Machine-learning estimates, not calculations

At the ML-estimated HSE06 level, a Sc–F defect pair (Sc_Zr–F_i) in ordered Hf0.5Zr0.5O2 (space group #7) (modeled as an ordered alloy) shows a binding energy for (Sc_Zr–F_i)²⁻ formed from Sc_Zr⁻ + F_i⁻ (isolated defects minus complex) of 0.03 eV.
According to ML-HSE06, a Ga–Zn defect pair (GaSi–ZnSi) in zinc-blende silicon carbide has a binding energy for (Ga_Si–Zn_Si)⁰ formed from Ga_Si⁰ + Zn_Si⁰ (isolated defects minus complex) of 0.22 eV.
According to estimated HSE06, a Sn–W defect pair (SnO–WSn) in rutile tin dioxide has a binding energy for (Sn_O–W_Sn)⁴⁺ formed from Sn_O²⁺ + W_Sn²⁺ (isolated defects minus complex) of -0.52 eV.
According to ML-estimated HSE06, Sr on Al's site next to interstitial Co in wurtzite AlN (space group P63mc) has a binding energy for (Sr_Al–Co_i)²⁻ formed from Sr_Al⁻ + Co_i⁻ (isolated defects minus complex) of 0.14 eV.